Rough figures, taken from calculations and perturbed at random.

The value we adopt for the approximate r2SCAN lowest energy found relative to the nearest-neighbour configuration for defects 3.65 Å apart in charge state +1 of the F_O–In_Ga pair in monoclinic Ga₂O₃ is 0.2 eV.
Method: approximate HSE06; property: metastable (−/2−) double acceptor level below the conduction band; structure: the Oᵢ–Oᵢ pair in β-Ga₂O₃ (No. 12); value: 1.31 eV.
The approximate r2SCAN data give the highest transition state energy for dopant hopping for vacancy-mediated As diffusion on the P sublattice in zincblende InP (No. 216, q=-1) as 1.3 eV.
The table lists the approximate r2SCAN with HSE06 band edges barrier height ΦBp for the ScCu₂Ga/AlSb (110) interface (remark: this method failed its lab check) as about 1.0 eV.
For a system consisting of Ar migration by the interstitial mechanism in WS2 (P63/mmc, bulk 2H, charge 0) (remark: r2SCAN's barrier changed by -0.38 eV from the smaller supercell to the larger, so it may not be converged in the cell's size), the approximate HSE06 migration barrier in the (0 0 1) plane is 1.32 eV.
When I41/amd Mo2N(001) on P-3m1 Mg3Sb2(10-11) (remark: this method failed a lab check: work of separation) is treated with approximate r2SCAN+rVV10, the work of interfacial separation is about 1.36 J/m2.
